Surrogate-model predictions

Pm-3m NdHg(110) on P-6m2 MoP(10-10) by ML-r2SCAN+rVV10 → interfacial work of separation 2.43 J/m2
I4/mmm In(001) on Fm-3m TiC(100) by ML-r2SCAN+rVV10 → interfacial work of separation 1.6 J/m2
CuAl2(110) (I4/mcm)/Ba2ZnN2(001) (I4/mmm) interface by ML-r2SCAN+rVV10 (remark: this method failed a lab check: work of separation) → interfacial work of separation 1.55 J/m2
Cs(100) (Im-3m)/Pr(0001) (P63/mmc) interface by ML-r2SCAN+rVV10 → interfacial work of separation 0.43 J/m2